- Rh3Be2Bi [Cmmm]: ML-r2SCAN ΔEf -0.40 eV atom⁻¹
- Au₄SnSb₃ (gold tin antimonide) [I4/mmm, #139]: ML-PBEsol ΔEf -0.03 eV atom⁻¹
- Be₃AlCrVO₈ [P2₁/m, #11]: ML-r²SCAN+U ΔEf -2.88 eV atom⁻¹
- Li₃Zn₄SbS₈ [P4̄, #81]: ML-HSE06 ΔEf -0.92 eV atom⁻¹
- Sm₃IrO₇ (samarium iridium oxide) [Pm, #6]: ML-r2SCAN ΔEf -2.85 eV atom⁻¹
- ScWN₂ (scandium tungsten nitride) [P6₃/mmc, #194]: ML-r2SCAN ΔEf -1.15 eV atom⁻¹
- Sr2Au3In [Pmm2]: ML-r2SCAN ΔEf -0.75 eV atom⁻¹
- Pt-Cu compound Pt₃Cu₇ [R3̄m, #166]: ML-r2SCAN ΔEf -0.13 eV atom⁻¹